# Approximate values from a learned model for known or invented materials (not simulated directly)

We ran ML-r2SCAN shifted to the HSE06 gap on KTlBiF6 [Cmmm, orthorhombic] and found that its n at 589 nm is 1.74. We ran ML-r2SCAN+rVV10 shifted to the HSE06 gap on Ba32Te35H8S5 [I4, tetragonal] and found that its n at 589 nm is 2.85. We ran ML-r2SCAN shifted to the HSE06 gap on BaMn3S4 [P4/mmm, tetragonal] and found that its n at 589 nm is 2.60. When Rb6SCl8 [Fm-3m, cubic] is calculated with ML-r2SCAN+rVV10 shifted to the HSE06 gap, the n at 589 nm is 1.59. We ran ML-r2SCAN+rVV10 shifted to the HSE06 gap on NaScSnTe4 [I-4] and found that its n at 589 nm is 3.48. When C12H12Cl2CdN2 [C2/c, monoclinic] is calculated with ML-r2SCAN+rVV10 shifted to the HSE06 gap, the n at 589 nm is 1.85. We ran ML-r2SCAN+rVV10 shifted to the HSE06 gap on K2LaNpS4 [P2/m, monoclinic] and found that its n at 589 nm is 2.46. When C23H15NO [P-1, triclinic] is calculated with ML-r2SCAN+rVV10 shifted to the HSE06 gap, the n at 589 nm is 2.15.